Learned estimates of DFT results for real and hypothetical materials (not first-principles results)

- KZnF₃(100) with a Pd₃B(001) overlayer: ML-r²SCAN+rVV10 (remark: this method failed a lab check) work of separation 0.9 J/m²
- Hf in P6₃/mmc, P in dilute solid solution: ML-r2SCAN meta-GGA heat of solution from its element -0.8 eV